# Machine-learning estimates for materials that may not exist

ML-r2SCAN meta-GGA run on CaAgSb [P6₃/mmc] finished: electronic band gap at the r2SCAN level without SOC = 0.16 eV
ML-r2SCAN meta-GGA run on Rb₂LiScBi₂ [Ibam] finished: electronic band gap at the r2SCAN level without SOC = 1.23 eV
ML-r2SCAN meta-GGA run on C₁₃H₁₀Cl₂O₂PdS [P-1] finished: electronic band gap at the r2SCAN level without SOC = 2.08 eV
ML-r2SCAN meta-GGA run on Bi₃SbSe₄S₄ [P-1] finished: electronic band gap at the r2SCAN level without SOC = 0.93 eV
ML-r2SCAN meta-GGA run on CsNaZrS3 [Cmcm] finished: electronic band gap at the r2SCAN level without SOC = 2.25 eV
ML-r2SCAN meta-GGA run on K₅Al₄Si₄O₁₆F [I-4] finished: electronic band gap at the r2SCAN level without SOC = 5.17 eV
ML-r2SCAN meta-GGA run on LaAgSeS [R-3m] finished: electronic band gap at the r2SCAN level without SOC = 2.02 eV
ML-r2SCAN meta-GGA run on SrNi8H2O9 [P-1] finished: electronic band gap at the r2SCAN level without SOC = 0.88 eV
ML-r2SCAN meta-GGA run on Rb₂ZrTeO₆ [C2] finished: electronic band gap at the r2SCAN level without SOC = 3.21 eV
ML-r2SCAN meta-GGA run on tellurium diiodide [P4₂/mnm] finished: electronic band gap at the r2SCAN level without SOC = 0.85 eV
ML-r2SCAN meta-GGA run on C₂₀H₁₂Br₄N₂ [P2₁/c] finished: electronic band gap at the r2SCAN level without SOC = 2.18 eV
ML-r2SCAN meta-GGA run on Ba₂RuN₄ [Pnma] finished: electronic band gap at the r2SCAN level without SOC = 1.27 eV
ML-r2SCAN meta-GGA run on Sr₅Li₃Mg₄Tl₃F₃₀ [Cc] finished: electronic band gap at the r2SCAN level without SOC = 4.10 eV
ML-r2SCAN meta-GGA run on KTlAc2Se4 [P2/m] finished: electronic band gap at the r2SCAN level without SOC = 2.28 eV
ML-r2SCAN meta-GGA run on Fr₃Rb₂KAs₂ [P3m1] finished: electronic band gap at the r2SCAN level without SOC = 0.22 eV
ML-r2SCAN meta-GGA run on Ca₃YIrO₆ [R-3c] finished: electronic band gap at the r2SCAN level without SOC = 2.69 eV
ML-r2SCAN meta-GGA run on RbTlB2Br8 [R-3] finished: electronic band gap at the r2SCAN level without SOC = 4.74 eV
ML-r2SCAN meta-GGA run on BaLa₂Te₄ [Pnma] finished: electronic band gap at the r2SCAN level without SOC = 1.26 eV
ML-r2SCAN meta-GGA run on C₇H₁₄PNO₂ [P2₁/m] finished: electronic band gap at the r2SCAN level without SOC = 4.81 eV
ML-r2SCAN meta-GGA run on Sb₆H₈Cl₂N₄O₈ [P2₁/c] finished: electronic band gap at the r2SCAN level without SOC = 3.55 eV
ML-r2SCAN meta-GGA run on ordered BaTe₀.₈S₀.₂ [P6₃/m] finished: electronic band gap at the r2SCAN level without SOC = 2.01 eV
ML-r2SCAN meta-GGA run on Na₂BaCl₄ [Cmcm] finished: electronic band gap at the r2SCAN level without SOC = 5.45 eV
ML-r2SCAN meta-GGA run on LaGa2YO6 [C2/c] finished: electronic band gap at the r2SCAN level without SOC = 3.97 eV
ML-r2SCAN meta-GGA run on Na₆HfSnTe₆ [P4₂/m] finished: electronic band gap at the r2SCAN level without SOC = 1.69 eV